ZnGa4As4S in R3m, #160, point defect Li_Zn, at the allowed chemical potentials that minimize its formation energy / ML-r2SCAN with HSE06 band edges (remark: further charges may be stable) / formation energy for EF in the middle of the band gap -0.18 eV
cobalt manganese oxide (Co2Mn3O9) in P-1, #2, point defect Mn_i, at the allowed chemical potentials that minimize its formation energy / ML-r2SCAN with HSE06 band edges (remark: further charges may be stable) / formation energy for EF in the middle of the band gap 2.05 eV
lithium tantalum selenide (Li3TaSe4) in P-1, #2, point defect Se_i, at the allowed chemical potentials that minimize its formation energy / ML-r2SCAN with HSE06 band edges (remark: further charges may be stable) / formation energy for EF in the middle of the band gap 1.07 eV
rubidium gallium sulfide (RbGaS2) in C2/c, #15, point defect Zn_Ga / an ML model of the study of a defect (r2SCAN+rVV10, against HSE06's band edges, with one trapped carrier's self-interaction removed) (remark: further charges may be stable) / ΔHf of the defect at EF = E_VBM + Eg/2 in its most favorable growth limit 0.04 eV
beryllium telluride (BeTe) in P63mc, #186, point defect Mg_Be, at the allowed chemical potentials that minimize its formation energy / ML-r2SCAN with HSE06 band edges (remark: further charges may be stable) / formation energy for EF in the middle of the band gap 0.54 eV
Ca3Al3SbSi2O14 in P321, #150, point defect Na_i / an ML model of the study of a defect (r2SCAN, against HSE06's band edges) (remark: further charges may be stable) / ΔHf of the defect at EF = E_VBM + Eg/2 in its most favorable growth limit 1.46 eV
strontium oxide (SrO) in Fm-3m, #225, point defect F_O, at the allowed chemical potentials that minimize its formation energy / ML-r2SCAN with HSE06 band edges (remark: further charges may be stable) / formation energy for EF in the middle of the band gap -1.25 eV
RbPN2 in I-42d, C on P's site / an ML model of the study of a defect (r2SCAN, against HSE06's band edges) (remark: further charges may be stable) / ΔHf of the defect at EF = E_VBM + Eg/2 in its most favorable growth limit 3.24 eV
NaP8 in P-1, O on P's site, in the growth that favours it most / ML-r2SCAN with HSE06 band edges (remark: further charges may be stable) / formation energy for EF in the middle of the band gap 1.97 eV
Ta8Be5Cd5O30 in P-3m1, interstitial O, in the growth that favours it most / ML-r2SCAN with HSE06 band edges (remark: further charges may be stable) / formation energy for EF in the middle of the band gap 2.44 eV
barium titanium oxide (BaTi5O11) in P21/c, #14, point defect Ga_Ti / an ML model of the study of a defect (r2SCAN, against HSE06's band edges) (remark: further charges may be stable) / ΔHf of the defect at EF = E_VBM + Eg/2 in its most favorable growth limit 0.62 eV
gamma-Mg2GeO4, point defect B_i / an ML model of the study of a defect (r2SCAN, against HSE06's band edges, with one trapped carrier's self-interaction removed) (remark: further charges may be stable) / ΔHf of the defect at EF = E_VBM + Eg/2 in its most favorable growth limit 3.97 eV